A fitted model's guesses for real and hypothetical materials (not first-principles results):

formula  space group  system  method  remark  result
ScAs on Si(111), with segregated Pt  -  -  ML-r2SCAN with HSE06 band edges  this method failed a lab check  φBn 0.40 eV
amorphous W42Ge35Ti23 oxide  -  -  ML-r2SCAN  a learned potential made the glass  static dielectric constant 9.7
crystalline Ti3MoC4/ZrO2 stack, interfacial oxygen 2 nm⁻²  -  -  ML-r2SCAN  a learned potential made the glass  unrelaxed interfacial separation energy per unit area 3.69 J/m^2
Ba3Sr3Al4Te12  Fdd2  (0 1 0) surface  ML-r2SCAN+rVV10  -  valence band maximum below the vacuum level 4.64 eV